{"compound": "Gd5Si3 on AlGaN2(10-10)", "method": "ML-r2SCAN", "interfacial energy per unit area (γ_int) [J/m^2]": 0.16}
{"compound": "film of NbPd3 on CdZnTe2 (001)", "method": "ML-r2SCAN", "interfacial energy per unit area (γ_int) [J/m^2]": 0.66}
{"compound": "film of MgEr on GaAs (100)", "method": "ML-r2SCAN", "interfacial energy per unit area (γ_int) [J/m^2]": -1.94}
{"compound": "film of Zr2Ni on diamond (111)", "method": "ML-r2SCAN", "interfacial energy per unit area (γ_int) [J/m^2]": 2.38}
{"compound": "film of HfMo2 on Ga2AsP (001)", "method": "ML-r2SCAN", "interfacial energy per unit area (γ_int) [J/m^2]": 0.28}
{"compound": "film of Y3Si5 on AlAs (001)", "method": "ML-r2SCAN", "interfacial energy per unit area (γ_int) [J/m^2]": 0.12}
{"compound": "film of Au3Cu on AlGaN2 (000-1)", "method": "ML-r2SCAN", "interfacial energy per unit area (γ_int) [J/m^2]": 1.71}
{"compound": "ScB12 on ZnO(0001)", "method": "ML-r2SCAN", "interfacial energy per unit area (γ_int) [J/m^2]": -1.91}
{"compound": "Ag3Sn on ZnTe(001)", "method": "ML-r2SCAN", "interfacial energy per unit area (γ_int) [J/m^2]": 0.56}
{"compound": "Rh2Sb on Si(001), with segregated Sb", "method": "ML-r2SCAN", "interfacial energy per unit area (γ_int) [J/m^2]": -0.52}
{"compound": "film of HfW2 on Si (110), with Pt segregation", "method": "ML-r2SCAN", "interfacial energy per unit area (γ_int) [J/m^2]": -0.11}
{"compound": "film of NbPt2 on AlGaN2 (0001)", "method": "ML-r2SCAN", "interfacial energy per unit area (γ_int) [J/m^2]": 1.87}
{"compound": "film of V2AlC on GaSb (100)", "method": "ML-r2SCAN", "interfacial energy per unit area (γ_int) [J/m^2]": 0.98}
{"compound": "film of Ir on SiGe (100)", "method": "ML-r2SCAN", "interfacial energy per unit area (γ_int) [J/m^2]": -1.15}
{"compound": "film of Mo2N on GaN (000-1)", "method": "ML-r2SCAN", "interfacial energy per unit area (γ_int) [J/m^2]": 1.16}
{"compound": "film of NbGe2 on ZnO (000-1)", "method": "ML-r2SCAN", "interfacial energy per unit area (γ_int) [J/m^2]": 1.12}